1. Pd in Fm3̄m, dilute solid solution of strontium: ML-r2SCAN heat of solution ΔH_sol from the pure element -0.58 eV
2. Ga in Fd3̄m, dilute solid solution of palladium: ML-r2SCAN heat of solution ΔH_sol from the pure element -0.74 eV
3. fcc Co, dilute solid solution of barium: ML-r2SCAN heat of solution ΔH_sol from the pure element 5.82 eV
4. Re in I4̄3m, dilute solid solution of cobalt: ML-r2SCAN heat of solution ΔH_sol from the pure element 0.22 eV
5. Zr in P6₃/mmc, dilute solid solution of zinc: ML-r2SCAN heat of solution ΔH_sol from the pure element -0.14 eV
6. Au in Fm3̄m, dilute solid solution of palladium: ML-r2SCAN heat of solution ΔH_sol from the pure element -0.25 eV
7. Hf in P6₃/mmc, dilute solid solution of rhodium: ML-r2SCAN heat of solution ΔH_sol from the pure element -0.20 eV
8. Ag in Fm3̄m, dilute solid solution of manganese: ML-r2SCAN heat of solution ΔH_sol from the pure element 0.21 eV
9. body-centered cubic Nb, dilute solid solution of palladium: ML-r2SCAN heat of solution ΔH_sol from the pure element -0.89 eV
10. A15 W, dilute solid solution of gallium: ML-r2SCAN heat of solution ΔH_sol from the pure element 0.50 eV